{"formula": "W(110) on La2O3(0001) (A-type sesquioxide structure)", "xc": "ML-r²SCAN+rVV10", "remark": "this method failed a lab check", "work of separation [J/m²]": 1.62}